Estimates, from a fitted model

# ML-estimated highest phonon frequency [cm⁻¹]; ML-estimated atomic volume [Å³]; ML-estimated shear modulus [GPa]; ML-estimated thermal conductivity [W/(m K)]
orthorhombic Sr2TmFeO5 (space group Ima2, orthorhombic), 696 14.4 56 3.65
CsCr4InS8, 407 20 34.2 1.85
Zn0.05Ni0.95Sb2O6, 823 11.0 96 18.7
Ti1.007S1.7O0.3, 517 18.2 31.3 2.68
ErHg6As5, 211 24 23.8 3.06
Ho2Ru12As7, 325 15.2 83 9.4
Co0.8Sb3Ni0.2, 264 23 57 5.2
NbCu3O4, 774 12.5 24.3 1.83
Y1.99Nd0.01O3, 601 15.0 66 10.7
Na4Cu3P4H18O24 (space group P21/c), 3205 9.5 22.2 2.01
ZrAgBi0.72Nd0.28PbO6, 663 13.8 46.8 1.08
Cs2Hf0.99Re0.01Cl6, 320 31 6.7 0.71
SI4, 350 40 5.3 0.85
La6S4BrP3, 335 27 31.8 1.33
CrAg(ClS3)2, 531 22 11.1 1.04
Sr2Zn0.96Ni0.04Si2O7, 1019 13.8 46.5 2.44